Output of a DFT surrogate for known or invented materials:

ML-HSE06 run on Zn2BeO3 (space group No. 44) finished: electronic permittivity = 3.50
ML-r2SCAN run on ZnLaRbS3 (space group Cmcm) finished: electronic permittivity by r2SCAN = 4.34
ML-HSE06 run on Ca4Mg3ZnSe8 (space group No. 1) finished: electronic permittivity = 4.97
ML-HSE06 run on Cs2KSb (space group Pm) finished: electronic permittivity = 5.83